# Values estimated by a neural network for possibly hypothetical materials (not calculations)

compound & space group & functional & hyperbolic bandwidth [eV] \\
\hline
Ag33 Au11 Nd12 & Pnma, No. 62 & ML-r²SCAN & 0.000 \\
Sc4La13C4 & Cmmm & ML-r²SCAN & 0.000 \\
Al2 Mg1 & P6/mmm, No. 191 & ML-r²SCAN & 0.000 \\
Al2 Ba1 Ge3 Sr2 & P3m1, No. 156 & ML-r²SCAN & 0.000 \\
MnV2Cu2Ag & P-1 & ML-r²SCAN & 0.000 \\
Mg2 Mo1 Pt3 & P4/mmm, No. 123 & ML-r²SCAN & 0.000 \\
In3 Ir2 Rh1 Y3 & P-62m, No. 189 & ML-r²SCAN & 0.000 \\
Ca2 Ge4 Pt3 Si1 & P-4m2, No. 115 & ML-r²SCAN & 0.000 \\
Mg2 Ta1 Ti3 & Cmmm, No. 65 & ML-r²SCAN & 0.000 \\
Dy1 Mn2 Si2 & Fdd2, No. 43 & ML-r²SCAN & 0.000 \\
Ca6As5 & Immm & ML-r²SCAN & 0.081 \\
Fe1 Pd2 W9 & P4/mmm, No. 123 & ML-r²SCAN & 0.000 \\
La2 Pd4 Sb1 Si3 & P-4m2, No. 115 & ML-r²SCAN & 0.000 \\
Y2SiN3 & Immm & ML-r²SCAN & 1.059 \\
Cr1 Ir2 Ta1 & Fmm2, No. 42 & ML-r²SCAN & 0.000 \\
CaScAuZn & P4mm & ML-r²SCAN & 0.000 \\
Ba2GeAsP & P21/m & ML-r2SCAN+rVV10 & 0.681 \\
B1 La1 Ru1 & Fddd, No. 70 & ML-r2SCAN+rVV10 & 0.000 \\
Al6 Pd1 Si2 & P-62m, No. 189 & ML-r²SCAN & 0.000 \\
In1 Nd2 O1 Y1 & P4/mmm, No. 123 & ML-r2SCAN+rVV10 & 0.000 \\
Zn2Si4Ru5 & P-1 & ML-r²SCAN & 0.000 \\
Ge4 Mn4 Ti3 & Immm, No. 71 & ML-r²SCAN & 0.000 \\
Co2 Mg3 Pd10 Zn5 & R-3c, No. 167 & ML-r²SCAN & 0.000 \\
Ta5CrMo6 & Immm & ML-r²SCAN & 0.000 \\